Estimated by a model fitted to DFT

Formula; Theory; Remark; Result
Ti(0001) on OsB2(210) (ruthenium diboride structure); estimated r2SCAN+rVV10; this method has passed no lab check, and failed one on pairs that react; interfacial cleavage energy 5.1 J/m2
P21/m ZrTe3(001) on P4/mmm MnIr(110); estimated r2SCAN+rVV10; -; work of separation (WoS) 1.8 J/m2
V(110)/MnP-structured NiSi(011); estimated r2SCAN+rVV10; this method has passed no lab check, and failed one on pairs that react; interfacial cleavage energy 4.41 J/m2
Ca(111)/K2SnCl6(110); estimated r2SCAN+rVV10; this method failed a lab check: work of separation; work of separation (WoS) 2.15 J/m2
P63/mmc Co(10-10) on I4/mcm CuAl2(101); estimated r2SCAN+rVV10; -; work of separation (WoS) 3.41 J/m2
P-6m2 MoP(10-10) on Pa-3 MgSe2(100); estimated r2SCAN+rVV10; this method failed a lab check: work of separation; work of separation (WoS) 0.97 J/m2
Pm-3m CuAu3(111) on Pm-3m Ti3InN(111); estimated r2SCAN+rVV10; -; work of separation (WoS) 3.57 J/m2
I-42m Cu2CdSiTe4(001) on R-3m CuRhO2(01-12); estimated r2SCAN+rVV10; -; work of separation (WoS) 0.89 J/m2
Ca(111) on HfSi2(101) (C49 structure); estimated r2SCAN+rVV10; this method has passed no lab check, and failed one on pairs that react; interfacial cleavage energy 2.01 J/m2
ZrNi3(10-10)/GaAs(110); estimated r2SCAN+rVV10; this method failed a lab check: work of separation; work of separation (WoS) 2.51 J/m2
P21/m Pt6Si5(001) on Fd-3m LaRh2(111); estimated r2SCAN+rVV10; -; work of separation (WoS) 3.23 J/m2
NdAlO3(10-14)/NaBr(110); estimated r2SCAN+rVV10; -; work of separation (WoS) 0.56 J/m2